1. CsAcMo2O8 [C2/c], (110) surface: ML-r2SCAN+rVV10 surface formation energy 0.6 J/m2
2. amorphous As52La35Sc13 oxide: ML-DFT (r2SCAN) (remark: a learned potential made the glass) ΔE_form -2.8 eV atom⁻¹
3. NaCl(100) (Fm3̄m)/Ba₂ZnN₂(110) (I4/mmm) heterojunction: ML-r2SCAN+rVV10 with HSE06 band edges ΔE_v (NaCl relative to Ba₂ZnN₂) -3.6 eV
4. CsF(100) (Fm3̄m)/SiO₂(100) (P4₁2₁2): ML-r2SCAN+rVV10 (remark: this method failed a lab check) W_sep 1.8 J/m2
5. iridium in platinum at 900 K: ML-DFT (r2SCAN) Gibbs energy of GB segregation 0.1 eV
6. W₃Sb₂O₁₂ [P6₃, hexagonal], (112̄0)-oriented surface, from the bulk band edges: ML-hybrid DFT (HSE06) IP 8.4 eV
7. a-(ZrO₂)₀.₆₈₄(La₂O₃)₀.₁₆₄(Bi₂O₃)₀.₁₅₁: ML-r2SCAN+rVV10 (remark: a learned potential made the glass) dens. 6.4 g/cm3
8. Al₃ZnSr₂ [Cm, monoclinic]: ML-DFT (r2SCAN) B_0 45 GPa
9. MnSr₃O₃ [P6₃/m, hexagonal]: ML-DFT-PBEsol room-temperature resistivity 84 μΩ·cm
10. O in Al at 500 K: ML-DFT (r2SCAN) Gibbs energy of GB segregation -0.3 eV
11. Pm-3m PrMg(110) on Pm-3m KTaO3(100): ML-r2SCAN+rVV10 (remark: this method failed a lab check) W_sep 1.2 J/m2
12. spinel-structured ZnGa₂O₄(001) covered by Au(001): ML-r2SCAN+rVV10 (remark: this method failed a lab check) W_sep 1.0 J/m2